Surrogate-model predictions

diamond cubic Si (space group Fd-3m), Ag on Si's site next to Pt on Si's site by surrogate DFT-HSE06 (remark: shallow levels aren't counted) → donor ionization energy (0/+) 0.84 eV
monoclinic HfO2, substitutional carbon impurity at the hafnium site adjacent to a substitutional indium impurity at the hafnium site by surrogate DFT-HSE06 → complex binding energy (isolated defects minus complex) for Fermi level at the conduction band minimum -0.42 eV
cubic Y2O3 (space group Ia-3), Ga on Y's site next to Si on Y's site by ML-DFT-HSE06 → complex binding energy (isolated defects minus complex) for (Ga_Y–Si_Y) (q = +2) formed from Ga_Y (q = 0) + Si_Y (q = +2) 0.78 eV
zinc-blende Si0.5Ge0.5, substitutional scandium impurity at the germanium site adjacent to a substitutional scandium impurity at the silicon site, compositionally ordered alloy by ML-predicted DFT-HSE06 → complex binding energy (isolated defects minus complex) for (Sc_Ge–Sc_Si) (q = -2) formed from Sc_Ge (q = -1) + Sc_Si (q = -1) -0.38 eV
ZnGaInO4 (space group P2/m), zinc-on-gallium antisite adjacent to a native oxygen interstitial, compositionally ordered alloy by estimated DFT-HSE06 → complex binding energy (isolated defects minus complex) for (Zn_Ga–O_i) (q = -1) formed from Zn_Ga (q = -1) + O_i (q = 0) 0.07 eV
ordered Hf0.5Zr0.5O2 (space group Pc), substitutional aluminum impurity at the hafnium site adjacent to a substitutional zinc impurity at the hafnium site, compositionally ordered alloy by ML-DFT-HSE06 → complex binding energy (isolated defects minus complex) for (Al_Hf–Zn_Hf) (q = -3) formed from Al_Hf (q = -1) + Zn_Hf (q = -2) 0.03 eV
Al2O3 (space group R-3c), cobalt hopping between interstitial positions, corundum, q=+2 by estimated DFT-r2SCAN → migration barrier 3.17 eV
Ge, cadmium hopping between interstitial positions, q=+2 by estimated DFT-r2SCAN → migration barrier 0.44 eV
bixbyite In2O3 (space group Ia-3), substitutional rhenium impurity at the indium site adjacent to iron at an interstitial site by ML-estimated DFT-HSE06 (remark: shallow levels aren't counted) → charge-state transition level (4+/5+) referenced to the VBM 0.95 eV
Si2N2O (space group Cmc21), Ni on Si's site next to S on N's site by surrogate DFT-HSE06 (remark: shallow levels aren't counted) → charge-state transition level (0/+) referenced to the VBM 0.27 eV
Ga2O3 (space group C2/m), palladium hopping between interstitial positions, β-phase, q=+2 by ML-DFT-r2SCAN → migration barrier 0.86 eV
TiSi2 (space group Fddd), fluorine hopping between interstitial positions, C54 by ML-DFT-r2SCAN → migration barrier 0.92 eV
CaF2 (space group Fm-3m), La migration by the interstitial mechanism, fluorite-type, charge +3 by ML-predicted DFT-r2SCAN → migration barrier 3.08 eV
rutile SnO2, copper at an interstitial site adjacent to nitrogen at an interstitial site by ML-estimated DFT-HSE06 → complex binding energy (isolated defects minus complex) for (Cu_i–N_i) (q = +2) formed from Cu_i (q = +1) + N_i (q = +1) 0.41 eV
diamond (C), antimony substitutional adjacent to an antimony substitutional by ML-predicted DFT-HSE06 → complex binding energy (isolated defects minus complex) for Fermi level at the valence band maximum -4.19 eV
β-Si3N4, substitutional carbon impurity at the silicon site adjacent to lithium at an interstitial site by estimated DFT-HSE06 → complex binding energy (isolated defects minus complex) for neutral defects 2.87 eV